Properties predicted by machine learning for real and hypothetical materials

We ran ML-r2SCAN on a learned potential's paths on Li hopping between interstitial positions in lithium orthotantalate (Li₃TaO₄) in I4̄3m, #217 (ion charge: 3, path: the easiest) and found that its migration barrier is 0.4 eV. We ran ML-HSE06 on a learned potential's paths on Ca migration by the interstitial mechanism in CaZn2Fe(PO4)3 in Imma (charge: 2, path: the easiest) and found that its migration barrier is 0.3 eV. When BiTaO4 in C2/c is calculated with ML-GW (G₀W₀@r2SCAN), the predicted band gap is 4.4 eV. We ran ML-r2SCAN with HSE06 band edges on Li at the Mg position (Li_Mg) in barium magnesium disilicate (Ba₂MgSi₂O₇) in P4̄2₁m, #113 (remark: further charges may be stable) and found that its transition level above valence band (0/-1) is 1.8 eV. We ran ML-r2SCAN meta-GGA on the (101̄4) surface of Tb₂ScCrGe₂O₁₀ in R3̄, #148 and found that its surface energy is 1.4 J/m2. We ran ML-r2SCAN+rVV10 on Ca2TeO in R3m and found that its mean electron effective mass is 0.5 m_e. We ran ML-r2SCAN meta-GGA on a dilute Sc solute in Au in Fm-3m and found that its heat of solution from its element is -2.5 eV. When Fr₂Rb₃KBr₆ in C2/m, #12 is calculated with ML-r2SCAN+rVV10, the predicted band gap is 4.7 eV. We ran ML-r2SCAN+rVV10 on In2Cu11Se6S4 in Cc and found that its predicted band gap is 0.0 eV. We ran ML-r2SCAN, quasi-harmonic to first order on LuCu₁₃Ni₅O₁₈ in Cm, #8 and found that its mean linear thermal expansion at 300 K by r2SCAN is 7 10⁻⁶/K. When C₉H₁₁CuNO₃ in P1̄, #2 is calculated with ML-r2SCAN meta-GGA, the static dielectric constant is 4.2. When an AuIn₂ contact to Si(001), with segregated La is calculated with ML-r2SCAN with HSE06 band edges (remark: this method failed a lab check), the electron barrier is 0.4 eV. When Si22H24CdBr2N8O2Cu2 in P-1 is calculated with ML-r2SCAN+rVV10, the predicted band gap is 2.1 eV. When La₄O₄Se₃(110) covered by ZnSiN₂(010) is calculated with ML-r2SCAN+rVV10 with HSE06 band edges, the valence offset (film less substrate) is -1.0 eV. When Ba₃CaIrO₆ in R3̄c, #167 is calculated with ML-HSE06 hybrid DFT, the predicted band gap is 1.4 eV. When Sr2ScGaSe5 in Cmc21 is calculated with ML-HSE06+D3, the predicted band gap is 2.1 eV.